# Neural-network predictions for known or invented materials

When hexagonal Ti₃Nb₆V₂IrSe₁₈ [P6₃mc, No. 186] is calculated with ML-HSE06, the estimated band gap is 0.30 eV.
When orthorhombic Mn₂Nb₂V₂P₃ [Imm2, No. 44] is calculated with ML-r2SCAN, the estimated band gap is 0.00 eV.
When the (101̄4) facet of rhombohedral K₄Hg₂PoSe [R3̄m, No. 166] is calculated with ML-r2SCAN+rVV10, the surface formation energy is 0.31 J m-2.
We ran ML-r2SCAN+rVV10 on hexagonal SnNbS₂ [P6₃/mmc, No. 194] and found that its estimated band gap is 0.00 eV.
When a P vacancy (VP) in orthorhombic Cd₂SiGePN₃ [Ama2, No. 40] (in the growth environment that most promotes this defect) is calculated with ML-r2SCAN+rVV10 with HSE06 band edges (remark: further charges may be stable), the E_form (E_F at midgap) is 2.76 eV.
When monolayer SnS on As(01-12) is calculated with ML-r2SCAN+rVV10 with HSE06 band edges (remark: this method failed a lab check), the electron barrier height is 1.25 eV.
When a Ba₀.₅Sr₀.₅TiO₃/PbSn₀.₅Ti₀.₅O₃ heterostructure on a (001) SrHfO₃ substrate is calculated with an ML model of a dielectric-dependent hybrid + SOC (remark: this method failed a lab check), the ΔE_c (PbSn₀.₅Ti₀.₅O₃ relative to Ba₀.₅Sr₀.₅TiO₃) is 0.44 eV.
When crystalline Cr on amorphous HfSiO4 is calculated with ML-r2SCAN (remark: a learned potential made the glass; this method failed a lab check), the eWF is 4.26 eV.
When a dilute Sb solute in Cu [Fm-3m] is calculated with ML-r2SCAN, the E_sol relative to the pure solute element is 0.85 eV.
We ran ML-r2SCAN on a dilute Fe impurity in cubic Ir [Fm3̄m, No. 225] and found that its E_sol relative to the pure solute element is -0.38 eV.
When SiO₂/HfO₂ (amorphous, oxide dipole layer with Cs/Ho = 50/50) is calculated with ML-r2SCAN (remark: a learned potential made the glass; this method failed a lab check; the HfO2 is largely crystalline), the ΔV_th is -1.131 V.
When rhombohedral K₂NaNi₃H₉ [R3̄m, No. 166] is calculated with ML-r2SCAN, the hole effective mass is 1.72 m₀.
We ran an ML model of a learned potential on amorphous Si₀.₉₃Sc₀.₀₇O₁.₉₆₅ and found that its mass density is 2.24 g/cm³.
When amorphous B₃₂Mo₃Ni₆₅ is calculated with ML-r2SCAN (remark: a learned potential made the glass), the mass density is 8.08 g/cm³.
We ran ML-r2SCAN on monoclinic Tm₁₀Sc₆Ni₉Sb₁₈At₃ [Pm, No. 6] and found that its ΔH_f is -0.94 eV per atom.
When amorphous Si49Al47Na4 oxide is calculated with ML-r2SCAN+rVV10 (remark: a learned potential made the glass), the mass density is 2.55 g/cm³.